A machine-learned model estimated all of the following values to approximate the stated functional; they are not calculations or measurements. Some random noise has been added.

Estimated DFT-HSE06 predicts the E_bind (energy released on pairing) for neutral pair from neutral constituents for a Sb–Ti defect pair (SbO–TiZr) in baddeleyite (ZrO2) to be 0.66 eV.
For an extra C atom between lattice sites added to a monovacancy with four In substituted in its first shell in diamond-cubic Ge, estimated DFT-HSE06 gives the interstitial detachment energy (cost of moving the added interstitial far from the cluster, all species neutral) as about 2.97 eV.
The estimated DFT-HSE06 binding energy (positive if they attract) (between neutral defects) for Al on Si's site next to Ni on Zr's site in ZrSiO4 (I41/amd) is about 0.8 eV.
Our estimated DFT-r2SCAN estimate of the segregation energy per dopant atom for H at an interstitial site at the interface of germanium(111) with an overlayer of titanium digermanide (remark: an idealized interface) is -0.8 eV.
Modelling Li on Al's site next to Si on O's site in α-Al2O3 (R-3c) with estimated DFT-HSE06, one finds that the binding energy (energy cost of separating the pair) for neutral pair from neutral constituents is 4.53 eV.
With estimated DFT-HSE06, the binding energy (positive if they attract) (between neutral defects) for Pd on Ge's site next to W on Ge's site in diamond-cubic Ge (Fd-3m) is about 0.6 eV.
For the Pt_i defect at the dinickel silicide (Co2Si type)/germanium(001) interface (remark: an idealized interface), the segregation energy (final minus initial energy as the dopant leaves the semiconductor interior for the best interface site) at the estimated DFT-r2SCAN level of theory is -2.0 eV.
Method: estimated DFT-r2SCAN; property: interfacial segregation energy (energy at the preferred interface site, taking the semiconductor interior as zero); structure: an extra Hf atom between lattice sites at the interface between PtGa2 and germanium(111) (remark: an idealized interface); value: -3.4 eV.
